1. N$_2$SeMo$_2$O$_2$ [#15]: ML-r2SCAN+rVV10 shear modulus 46.3 GPa
2. TlBiTe$_3$ [#148]: ML-HSE electronic permittivity 20.4
3. ZnIn$_2$TeS$_3$ [#10]: ML-r²SCAN shear modulus 17.1 GPa
4. Ga$_7$Fe$_{14}$Ni$_6$Sn [#123]: ML-r²SCAN plasma energy in r2SCAN 4.28 eV
5. Mg2MnGa [Fm-3m]: ML-r²SCAN plasma frequency 6.16 eV
6. interface between CuPd(110) and corundum-structured Al$_2$O$_3$(11−20): ML-r2SCAN+rVV10 with HSE06 band edges electron barrier 3.63 eV
7. In$_{0.125}$Ga$_{0.875}$As/In$_{0.5625}$Al$_{0.4375}$As heterojunction, coherently strained to (001)-oriented AlSb: ML-HSE06 + SOC (remark: this method failed a lab check) hole barrier from the first layer into the second 0.39 eV
8. CaGdB$_3$CO$_9$ [#7]: ML-HSE predicted band gap 6.89 eV
9. SrBi2O4 [C2/m], Pb on Bi's site: ML-r2SCAN+rVV10 with HSE06 band edges (remark: further charges may be stable) transition level above valence band (+1/0) 0.93 eV
10. amorphous Si15Ge85: ML-r²SCAN (remark: a learned potential made the glass) static dielectric constant 21.0
11. YBi7S12 [P21/m], (001) surface, from the bulk band edges: ML-HSE ionization energy 6.03 eV
12. a-Co$_{0.69}$Bi$_{0.06}$B$_{0.25}$: ML-r²SCAN (remark: a learned potential made the glass) density 8.67 g/cm³
13. YSbS$_3$ [#40]: ML-r2SCAN and r2SCAN+rVV10 electronic permittivity 7.19
14. bilayer CaCl2O4: ML-r2SCAN+rVV10 (remark: this method failed a lab check) work of separation 0.309 J/m²
15. Mg$_2$Ga$_2$NiAs$_2$Rh$_2$ [#12]: ML-HSE predicted band gap 0.00 eV
16. HfSe$_2$ monolayer/TaN(100) interface: ML-r2SCAN+rVV10 unrelaxed work of separation 1.52 J/m²